Estimated by a model fitted to DFT

| Compound | Symmetry | System | Method | Binding energy (positive if they attract) (C_O(+3) + Lu_Hf(-1) → C_O–Lu_Hf(+2)) [eV] |
|---|---|---|---|---|
| HfO2 | Pca21 | C_O-Lu_Hf pair | ML-HSE06 | 0.73 |